Estimated by a model fitted to DFT

estimated HSE06 predicts that the K_i-Li_i pair in C (space group Fd-3m) has a complex binding energy with E_F at the conduction band's bottom of 2.65 eV.
estimated HSE06 gives Na on In's site next to interstitial O in bixbyite In2O3 (space group Ia-3) an energy gain upon Na_In(-2) + O_i(+1) → Na_In–O_i(-1) of 1.71 eV.
surrogate HSE06 predicts that the Mo_B-Na_B pair in h-BN (space group P63/mmc) (remark: shallow levels aren't counted) has a thermodynamic -1/-2 level above the valence band of 4.86 eV.
surrogate HSE06 gives Ga at a P site beside Ga in place of one In atom in zinc-blende InP a binding energy (positive if they attract) (between neutral defects) of 0.43 eV.
surrogate HSE06 predicts that a complex of a Cr_i interstitial and an extra, interstitial Na atom in hexagonal La2O3 (space group P-3m1) (remark: shallow levels aren't counted) has a thermodynamic +4/+3 level above the valence band of 1.78 eV.
surrogate HSE06 predicts that one Zr atom in place of a host Ti atom and Ge at a site normally held by Sr on neighbouring sites in tetragonal SrTiO3 (space group I4/mcm) has a binding energy of the pair in charge state +2 of 0.05 eV.
surrogate HSE06 gives beryllium in place of one gallium atom paired with manganese at a gallium site in InGaZnO4 (space group P2/m) (an ordered alloy) a defect-pair binding energy for Be_Ga(0) + Mn_Ga(+1) → Be_Ga–Mn_Ga(+1) of 0.6 eV.
ML-estimated HSE06 predicts that substitutional tungsten on the hafnium sublattice beside substitutional silver on the hafnium sublattice in monoclinic HfO2 (space group P21/c) (remark: shallow levels aren't counted) has a -2/-3 thermodynamic level (from VBM) of 4.24 eV.
estimated HSE06 gives a substitutional Mg impurity adjacent to interstitial vanadium in c-Si a binding energy (positive if they attract) (Mg_Si(-2) + vanadium_i(+1) → Mg_Si–vanadium_i(-1)) of 1.47 eV.
ML-estimated HSE06 gives C on the O site paired with a Sr_Sn substitution in cassiterite (SnO2) a binding energy (positive if they attract) (Fermi level at mid-gap) of 4.53 eV.
ML-HSE06 predicts that Zn on Ga's site next to interstitial O in wurtzite GaN (remark: shallow levels aren't counted) has a +1/0 level, VBM-referenced of 0.27 eV.
ML-HSE06 gives a C atom at an interstitial site beside substitutional Hf on the Al sublattice in α-Al2O3 (space group R-3c) (remark: shallow levels aren't counted) a transition level above valence band (-1/-2) of 7.5 eV.
surrogate HSE06 predicts that F-site N with an adjacent F vacancy carrying total charge +1 in CaF2 (fluorite-type) has an activation energy for migration of 1.23 eV.
ML-predicted r2SCAN gives the +2 state of C(i) in ZnSe (zinc-blende) a migration enthalpy of 0.79 eV.
surrogate r2SCAN meta-GGA predicts that vanadium migration by the interstitial mechanism in SiO2 (space group P3221) (α-quartz, charge +3) has a migration barrier of 0.59 eV.
estimated HSE06 gives interstitial Li with a single H interstitial as its nearest neighbour in monoclinic Ga2O3 a fixed-charge binding energy (q = 0) of 0.03 eV.